Estimates, from a fitted model

Columns: ML-estimated volume per atom [Å^3]; ML-estimated shear modulus G [GPa]; ML-estimated Debye temperature [K]; ML-estimated linear thermal expansion coefficient [10⁻⁶/K]; ML-estimated formation enthalpy [eV/at.]
rubidium calcium tribromide (RbCaBr3) is 35.0, 9, 161, 34, -2.3
Ba1 C1 Cr1 F2 N3 is 13.73, 28, 329, 16, -1.5
Cl4 O12 Zr1 is 14.85, 13, 264, 34, -0.56
Br7 La8 Zn4 is 29.2, 20, 199, 17, -1.4
Lu4As6Ru7 is 16.41, 77, 299, 12, -0.79
Eu1 K1 O9 Se2 is 14.87, 19, 272, 18, -1.6
Ce1 Co4 P12 is 14.19, 110, 620, 7.9, -0.64
Mn1 P1 V1 is 12.32, 100, 518, 11, -0.75